Machine-learning estimates, not calculations

{"formula": "4H-SiC", "case": "C interstitial beside a F_C substitution", "xc": "estimated HSE06", "reaction energy gain for F_C(+1) + C_i(0) → F_C–C_i(+1) [eV]": 4.32}
{"formula": "beta-Ga2O3", "sg": "C2/m", "case": "vacant Ga site adjacent to a single Ca atom replacing Ga", "xc": "ML-estimated HSE06", "remark": "shallow levels aren't counted", "0/-1 level relative to the VBM [eV]": 1.88}
{"formula": "sphalerite (ZnS)", "case": "La on the Zn site next to W on the Zn site", "xc": "estimated HSE06", "remark": "shallow levels aren't counted", "transition level above valence band (+3/+2) [eV]": 1.17}
{"formula": "BeO", "sg": "P63mc", "case": "Sb_int carrying total charge -1, wurtzite", "xc": "ML-predicted r2SCAN", "energy barrier for diffusion (excluding formation) [eV]": 1.5}
{"formula": "bixbyite In2O3", "case": "complex of the Mn_i defect and a single Co interstitial at nearest-neighbour separation", "xc": "estimated HSE06", "energy gain upon Co_i(+1) + Mn_i(+1) → Co_i–Mn_i(+2) [eV]": 0.04}
{"formula": "α-quartz SiO2", "case": "one Ag atom in place of a host Si atom in the first coordination shell of interstitial Cu", "xc": "surrogate HSE06", "Fermi-level-dependent binding energy at mid-gap [eV]": 3.4}
{"formula": "diamond", "case": "extra C atom between lattice sites in the first coordination shell of Ag on the C sublattice", "xc": "ML-estimated HSE06", "remark": "shallow levels aren't counted", "0/-1 level, VBM-referenced [eV]": 2.6}
{"formula": "HfSiO4", "sg": "I41/amd", "case": "Sc migration by the interstitial mechanism, zircon-type, charge +3", "xc": "ML-predicted r2SCAN", "migration energy [eV]": 0.68}
{"formula": "monoclinic ZrO2", "case": "one S atom in place of a host O atom with the Be interstitial as its nearest neighbour", "xc": "surrogate HSE06", "remark": "shallow levels aren't counted", "+6/+4 level, VBM-referenced [eV]": 1.11}
{"formula": "HfO2", "sg": "Pca21", "case": "As_Hf-K_Hf complex", "xc": "ML-predicted HSE06", "binding energy (positive if they attract) (between neutral defects) [eV]": 3.87}
{"formula": "zinc-blende GaAs", "case": "Se on As's site next to interstitial Mn", "xc": "ML-estimated HSE06", "remark": "shallow levels aren't counted", "transition level below conduction band (+2/+1) [eV]": 0.84}
{"formula": "w-AlN", "case": "Na on Al's site next to interstitial Na", "xc": "ML-HSE06", "binding energy (positive if they attract) (Na_Al(-2) + Na_i(+1) → Na_Al–Na_i(-1)) [eV]": 1.61}